Approximate values from a learned model (not simulated directly)

compound & symmetry & case & functional & remark & result \\
\hline
Hg7Mo6O24 & P-1 & - & ML-r2SCAN+U & - & hole mass 4 m_e \\
As4Ca3Ga2 & C2/c & point defect Va_{As} & ML-hybrid DFT (HSE06) & further charges may be stable & transition level above valence band (0/-1) 0.6 eV \\
AgAlO2 (silver aluminum oxide) & Pna21 & point defect Eu_{Al} & ML-hybrid DFT (HSE06) & further charges may be stable & transition level above valence band (+1/0) 0.7 eV \\
single-layer BiOCl/Pt(100) & - & - & ML-r2SCAN+rVV10 & - & unrelaxed work of separation 0.6 J/m² \\